Estimates from a network trained on simulations for materials that may not exist (not calculations):

In0.4375Ga0.5625As0.625P0.375/AlP0.1875As0.8125 interface (substrate: GaAs(001)) by ML-HSE06 + spin-orbit coupling (remark: this method failed a lab check) => electron barrier from the first layer into the second 0.16 eV
α-MoB-type MoB(110) covered by Os(0001) by ML-r2SCAN+rVV10 (remark: this method failed a lab check) => work of separation 4.73 J/m²